{"formula": "CdBaTe₂", "sg": "P4̄m2", "case": "vacancy-mediated Ba self-diffusion, ion charge: 2, path: the easiest", "xc": "ML-HSE06 on a learned potential's paths", "migration barrier [eV]": 1.0}